Task: estimate the ML-r²SCAN result for GaIn2 (P21).
Answer: reflectance (650 nm) 84.9 %

Q: What does ML-r²SCAN give for CuRuThSc (P4mm)?
A: The reflectance (650 nm) is 53.5 %.

Q: What does ML-r²SCAN give for SnInPd4Y2 (P-3m1)?
A: The reflectance (650 nm) is 58.6 %.

Task: estimate the ML-r²SCAN result for Mg12Pd (I4/mmm).
Answer: reflectance (650 nm) 86.0 %

Task: estimate the ML-r²SCAN result for Ir2NiTiHf2Ge3 (Amm2).
Answer: reflectance (650 nm) 51.2 %

Q: What does ML-r2SCAN+rVV10 give for LaCaMg2Te4 (P2/m)?
A: The reflectance (650 nm) is 17.0 %.

Q: What does ML-r²SCAN give for BiIn3Ni4La2 (P-4m2)?
A: The reflectance (650 nm) is 55.4 %.

Q: What does ML-r²SCAN give for Ag3Cu15Zn2La10 (Fmmm)?
A: The reflectance (650 nm) is 70.4 %.

Task: estimate the ML-r²SCAN result for NiMnC2 (Amm2).
Answer: reflectance (650 nm) 48.7 %

Task: estimate the ML-r²SCAN result for Co3Mg3ThCaBa (P4/mmm).
Answer: reflectance (650 nm) 55.3 %

Task: estimate the ML-r²SCAN result for AlPtCoSc (Fm-3).
Answer: reflectance (650 nm) 47.1 %

Task: estimate the ML-r²SCAN result for AuMg4Ba5 (P4/mmm).
Answer: reflectance (650 nm) 43.2 %

Q: What does ML-r²SCAN give for Ga2MgHf (Cmcm)?
A: The reflectance (650 nm) is 54.6 %.

Q: What does ML-r²SCAN give for GaTi4P2 (Cmcm)?
A: The reflectance (650 nm) is 51.1 %.

Task: estimate the ML-r2SCAN+rVV10 result for AgPtSb (P63/mmc).
Answer: reflectance (650 nm) 59.8 %

Q: What does ML-r²SCAN give for BiCu (Cmcm)?
A: The reflectance (650 nm) is 66.5 %.

Task: estimate the ML-r²SCAN result for Ba7W3N2 (Cmmm).
Answer: reflectance (650 nm) 42.4 %

Task: estimate the ML-r²SCAN result for Cu4Ti4Mg (I4/mmm).
Answer: reflectance (650 nm) 58.6 %

Task: estimate the ML-r²SCAN result for LaAl5As2 (Immm).
Answer: reflectance (650 nm) 60.1 %

Q: What does ML-r²SCAN give for Co2PdBi4 (C2/m)?
A: The reflectance (650 nm) is 59.4 %.

Task: estimate the ML-r²SCAN result for Y6HfSe2 (P6/mmm).
Answer: reflectance (650 nm) 50.0 %

Q: What does ML-r²SCAN give for Sc2Mg3Cu9 (C222)?
A: The reflectance (650 nm) is 68.7 %.

Task: estimate the ML-r²SCAN result for GaMg5Pd2 (Immm).
Answer: reflectance (650 nm) 73.3 %

Q: What does ML-r2SCAN+rVV10 give for Pd3P (P4/mmm)?
A: The reflectance (650 nm) is 55.7 %.